Machine-learning estimates (not simulated directly).

ML-DFT-r2SCAN run on Ta5Ni4B8C2 in Immm finished: free-carrier plasma frequency = 2.90 eV
ML-DFT-r2SCAN run on InGaCo2Sn in Immm, No. 71 finished: free-carrier plasma frequency = 2.99 eV
ML-r2SCAN+rVV10 run on BaPtBi2 in Cmmm, No. 65 finished: free-carrier plasma frequency = 3.16 eV
ML-DFT-r2SCAN run on Y3Ti2SiRh2 in C2, No. 5 finished: free-carrier plasma frequency = 1.93 eV
ML-DFT-r2SCAN run on V6PdSn in Pm-3, No. 200 finished: free-carrier plasma frequency = 1.80 eV
ML-DFT-r2SCAN run on Sr2ZnInIr2Au2 in P1 finished: free-carrier plasma frequency = 3.21 eV
ML-DFT-r2SCAN run on Sr2IrPd3In4 in P-4m2, No. 115 finished: free-carrier plasma frequency = 4.24 eV
ML-DFT-r2SCAN run on Y3Ga3Al in C2/m, No. 12 finished: free-carrier plasma frequency = 2.35 eV
ML-DFT-r2SCAN run on K3TmCu4Sn4Au3 in P4mm, No. 99 finished: free-carrier plasma frequency = 4.01 eV
ML-DFT-r2SCAN run on YHfAuZn in F-43m, No. 216 finished: free-carrier plasma frequency = 3.79 eV
ML-DFT-r2SCAN run on STiRuIr in F-43m, No. 216 finished: free-carrier plasma frequency = 3.50 eV
ML-r2SCAN+rVV10 run on Sb2IrSe in Cmcm finished: free-carrier plasma frequency = 3.45 eV
ML-DFT-r2SCAN run on V3Zn28Rh6W in P4/mmm finished: free-carrier plasma frequency = 2.68 eV
ML-DFT-r2SCAN run on IrMoMn in Imma, No. 74 finished: free-carrier plasma frequency = 3.33 eV
ML-DFT-r2SCAN run on Y3Ir2Ga9 in Immm, No. 71 finished: free-carrier plasma frequency = 3.07 eV
ML-r2SCAN+rVV10 run on Ba8NSe3S3 in R-3m, No. 166 finished: free-carrier plasma frequency = 1.23 eV